These calculated values have been blurred a little, so none is exact.

Density functional theory with approximate HSE06 puts the E_b (energy cost of separating the pair) for neutral pair from neutral constituents for a substitutional arsenic impurity at the silicon site paired with a silicon monovacancy in quartz (SiO2) (P3221) at about 2.6 eV.
Modelling a substitutional nitrogen impurity at the oxygen site paired with a substitutional titanium impurity at the hafnium site in baddeleyite-type HfO2 with approximate HSE06, one finds that the E_b (energy cost of separating the pair) for neutral pair from neutral constituents is 0.31 eV.
In approximate HSE06, the E_b (energy cost of separating the pair) for neutral pair from neutral constituents associated with Sb on Ge's site next to a vacancy of Ge in rutile GeO2 (P42/mnm) (remark: the host may rearrange around Sb_Ge–v_Ge(0); v_Ge(0) can rearrange into a lower defect; the host may rearrange around v_Ge(0); v_Ge can rearrange into a lower defect) is 3.33 eV.
We report the approximate HSE06 E_b (energy cost of separating the pair) for neutral pair from neutral constituents for a substitutional aluminum impurity at the lanthanum site paired with a substitutional aluminum impurity at the lanthanum site in hexagonal La2O3 as about -0.01 eV.
Property: E_b (energy cost of separating the pair) for neutral pair from neutral constituents; system: a substitutional tin impurity at the indium site paired with a substitutional tungsten impurity at the indium site in bixbyite In2O3 (Ia-3); approximate HSE06 value: -0.68 eV.
Next is a substitutional chlorine impurity at the oxygen site paired with a substitutional yttrium impurity at the aluminum site in α-Al2O3, where approximate HSE06 puts the E_b (energy cost of separating the pair) for neutral pair from neutral constituents at about 0.67 eV.
Next is a substitutional nitrogen impurity at the oxygen site paired with a substitutional titanium impurity at the hafnium site in HfSiO4 (I41/amd), where approximate HSE06 puts the E_b (energy cost of separating the pair) for neutral pair from neutral constituents at 0.10 eV.
This section concerns a substitutional silicon impurity at the gallium site paired with a substitutional zinc impurity at the gallium site in zinc-blende GaAs, whose E_b (energy cost of separating the pair) for neutral pair from neutral constituents in approximate HSE06 is 1.4 eV.
The E_b (energy cost of separating the pair) for neutral pair from neutral constituents obtained with approximate HSE06 for a substitutional lanthanum impurity at the zirconium site paired with a substitutional yttrium impurity at the zirconium site in HfZrO4 (Pc, atomically ordered alloy) is about 0.65 eV.
In the approximate HSE06 description of N on O's site next to Y on Ge's site in alpha-quartz GeO2 (P3121) (remark: N_O–Y_Ge can rearrange into a lower defect; Y_Ge can rearrange into a lower defect), the E_b (energy cost of separating the pair) for neutral pair from neutral constituents is about 0.79 eV.
If you need the E_b (energy cost of separating the pair) for neutral pair from neutral constituents for a substitutional fluorine impurity at the oxygen site paired with a substitutional nitrogen impurity at the oxygen site in monoclinic ZrO2 (P21/c), approximate HSE06 gives 3.41 eV.
